Estimated by a model fitted to DFT

Q: What does estimated r2SCAN+rVV10 give for P6/mmm ThNi2(0001) with a P-6m2 WC(10-10) overlayer?
A: The work of separation is 4.73 J/m².

Task: estimate the estimated r2SCAN+rVV10 result for Ia-3 Sc2O3(100) with a R-3c AlF3(01-12) overlayer.
Answer: work of separation 1.65 J/m²

Q: What does estimated r2SCAN+rVV10 give for P63/mmc SrCuAs(10-10) with an I4/mmm Ba3In2O6(001) overlayer?
A: The work of separation is 1.02 J/m².

Task: estimate the estimated r2SCAN+rVV10 result for the Zn(0001)–Li2O(111) interface (remark: this method failed a lab check: a work of adhesion's change between two substrates).
Answer: work of separation 0.48 J/m²

Q: What does estimated r2SCAN+rVV10 give for P212121 Ag2GeO3(010) with a P-6m2 NbN(10-10) overlayer (remark: this method failed a lab check: work of separation)?
A: The work of separation is 1.34 J/m².

Q: What does estimated r2SCAN+rVV10 give for I4/mcm Hf2Si(001) on P-3m1 SnSe2(0001) (remark: this method failed a lab check: work of separation)?
A: The work of separation is 3.81 J/m².

Q: What does estimated r2SCAN+rVV10 give for Cmcm Y3Ge4(001) on I-42d CdSiAs2(110) (remark: this method failed a lab check: work of separation)?
A: The work of separation is 1.51 J/m².

Task: estimate the estimated r2SCAN+rVV10 result for P-6m2 ZrTe(10-10) with a R-3m LiPb(11-20) overlayer.
Answer: work of separation 0.54 J/m²

Task: estimate the estimated r2SCAN+rVV10 result for Fm-3m CeO2(110) with an I4/m Zr5Te4(100) overlayer (remark: this method failed a lab check: work of separation).
Answer: work of separation 1.13 J/m²

Task: estimate the estimated r2SCAN+rVV10 result for P42/nmc ZrO2(001) with a Pm-3m YbIn(110) overlayer (remark: this method failed a lab check: work of separation).
Answer: work of separation 1.44 J/m²

Q: What does estimated r2SCAN+rVV10 give for I-42d CuInSe2(110) on Fm-3m NaCl(110)?
A: The work of separation is 0.57 J/m².

Task: estimate the estimated r2SCAN+rVV10 result for Fm-3m YSe(100) on Cmmm Ta5B6(010).
Answer: work of separation 2.56 J/m²

Task: estimate the estimated r2SCAN+rVV10 result for Pa-3 PdAs2(100) on Fm-3m CdO(100) (remark: this method failed a lab check: work of separation).
Answer: work of separation 0.97 J/m²

Q: What does estimated r2SCAN+rVV10 give for P63/m Nb3Se4(10-10) with an I4/mmm In(110) overlayer?
A: The work of separation is 1.25 J/m².

Task: estimate the estimated r2SCAN+rVV10 result for Fd-3m YNi2(110) on Cmc21 K2S3(100) (remark: this method failed a lab check: work of separation).
Answer: work of separation 2.84 J/m²

Q: What does estimated r2SCAN+rVV10 give for P42/mnm MgH2(110) with a Fm-3m HfO2(110) overlayer?
A: The work of separation is 1.24 J/m².

Task: estimate the estimated r2SCAN+rVV10 result for Pm-3m NbRh3(110) with a Fm-3m Ir(100) overlayer.
Answer: work of separation 5.9 J/m²

Q: What does estimated r2SCAN+rVV10 give for Fm-3m Ag(111) with an I4/mcm Ta2Si(112) overlayer?
A: The work of separation is 2.65 J/m².

Task: estimate the estimated r2SCAN+rVV10 result for Pm-3m ScRh3(110) on Cmcm YGe3(021).
Answer: work of separation 3.99 J/m²

Task: estimate the estimated r2SCAN+rVV10 result for Pm-3m HoHg(100) on C2/m TaSb2(10-1).
Answer: work of separation 2.45 J/m²

Q: What does estimated r2SCAN+rVV10 give for P63/mmc AlTi4N3(0001) on P4/mmm FePt(100)?
A: The work of separation is 5.01 J/m².

Task: estimate the estimated r2SCAN+rVV10 result for P63mc PbI2(0001) with a Fm-3m Ir(111) overlayer (remark: this method failed a lab check: work of separation).
Answer: work of separation 0.53 J/m²

Task: estimate the estimated r2SCAN+rVV10 result for P42/mnm CrO2(100) with a P6/mmm ScB2(11-20) overlayer.
Answer: work of separation 3.41 J/m²

Q: What does estimated r2SCAN+rVV10 give for I4/mcm Mo5Si3(101) with a Fm-3m ThN(111) overlayer?
A: The work of separation is 3.5 J/m².

Task: estimate the estimated r2SCAN+rVV10 result for Fm-3m BaF2(111) with a P63/mmc Zn(0001) overlayer (remark: this method failed a lab check: work of separation).
Answer: work of separation 0.51 J/m²

Q: What does estimated r2SCAN+rVV10 give for Pm-3n Mo3Ge(110) on P63/mmc La(0001)?
A: The work of separation is 3.29 J/m².

Task: estimate the estimated r2SCAN+rVV10 result for Li(110) on Zr-ended SrZrO3(010) (orthorhombic perovskite structure) (remark: this method failed a lab check: a work of adhesion's change between two substrates).
Answer: work of separation 1.07 J/m²

Q: What does estimated r2SCAN+rVV10 give for Pm-3n Nb3Te(111) with a Fd-3m Bi2Ru2O7(111) overlayer?
A: The work of separation is 4.34 J/m².

Task: estimate the estimated r2SCAN+rVV10 result for I4/mmm Ba2ZrO4(001) with a P-3m1 Ni2In3(01-11) overlayer (remark: this method failed a lab check: work of separation).
Answer: work of separation 0.84 J/m²

Task: estimate the estimated r2SCAN+rVV10 result for Cmcm CaPtO3(110) with a Pnma GeS(001) overlayer.
Answer: work of separation 1.79 J/m²

Task: estimate the estimated r2SCAN+rVV10 result for Pm-3m SrHg(110) with a P63/mmc Re(0001) overlayer.
Answer: work of separation 2.34 J/m²

Task: estimate the estimated r2SCAN+rVV10 result for P4/nmm PrOBr(001) with a P63mc KSnAs(10-10) overlayer.
Answer: work of separation 0.29 J/m²